Estimated by a model fitted to DFT

When ScNbO4 (110) on PrOCl (001) is calculated with surrogate r2SCAN+rVV10, the ideal work of separation is 0.42 J/m2.

We ran surrogate r2SCAN+rVV10 on AlSb (100) on RuTe2 (100) and found that its ideal work of separation is 1.55 J/m2.